Neural-network predictions for known or invented materials (not calculations):

When Eu replacing La in LaNiSb [F$\bar{4}$3m, No. 216] (at the allowed chemical potentials that minimize its formation energy) is calculated with ML-r2SCAN+rVV10 with HSE06 band edges (remark: further charges may be stable), the defect formation energy at mid-gap is 0.26 eV.
We ran ML-r2SCAN with HSE06 band edges on Ge replacing P in LiPO$_3$ [R3c, No. 161] (at the allowed chemical potentials that minimize its formation energy) (remark: further charges may be stable) and found that its defect formation energy at mid-gap is 0.33 eV.